{"formula": "solid solution of fluorine in gold at a temperature of 800 K", "xc": "ML-r2SCAN", "GB segregation free energy [eV]": -0.43}
{"formula": "La(OH)Cl2", "sg": "P21/m", "xc": "ML-r2SCAN+rVV10", "E_form [eV atom⁻¹]": -2.51}
{"formula": "monoclinic Bi2FeTe5 (110) surface", "sg": "C2/m, #12", "xc": "ML-r2SCAN+rVV10", "E_surf [J/m^2]": 0.29}
{"formula": "cubic Mn2La2O7", "sg": "Fd-3m, #227", "case": "O vacancy hopping, ion charge: -2, path: the easiest", "xc": "ML-HSE06 on a learned potential's paths", "barrier height for migration [eV]": 0.77}
{"formula": "cubic Na2O(110)/tetragonal CuInSe2(110)", "xc": "ML-r2SCAN+rVV10 with HSE06 band edges", "valence band lineup (Na2O measured from CuInSe2) [eV]": -1.88}
{"formula": "Ni65B19Au16 glass", "xc": "ML-r2SCAN", "remark": "a learned potential made the glass; the modulus is about 15% above a fully relaxed glass's", "E [GPa]": 105}
{"formula": "amorphous Si49Ge6Se45", "xc": "ML-r2SCAN+D3", "remark": "a learned potential made the glass", "predicted band gap excluding tail states [eV]": 1.78}
{"formula": "LaTiSbO2", "sg": "Cmcm", "xc": "ML-r2SCAN", "elastic shear modulus [GPa]": 51}
{"formula": "In0.125Al0.4375Ga0.4375N/ZnO, pseudomorphic on ZnO(0001)", "xc": "ML-HSE06+SOC", "remark": "this method failed a lab check", "valence band lineup (In0.125Al0.4375Ga0.4375N measured from ZnO) [eV]": -0.21}
{"formula": "CaxPb1−xZrO3 (x = 0.5)/CaZrxTi1−xO3 (x = 0.75), pseudomorphic on LaScO3(001)", "xc": "an ML model of a dielectric-dependent hybrid+SOC", "remark": "this method failed a lab check", "conduction band lineup (CaZr0.75Ti0.25O3 measured from Ca0.5Pb0.5ZrO3) [eV]": -0.80}
{"formula": "trigonal NiPdO3 (3-1-21) surface", "sg": "P-31c, #163", "xc": "ML-r2SCAN+rVV10", "VBM depth below vacuum [eV]": 6.14}
{"formula": "monoclinic Ca12CrSe11S3", "sg": "C2/m, #12", "xc": "ML-r2SCAN+rVV10", "predicted electronic band gap [eV]": 0.35}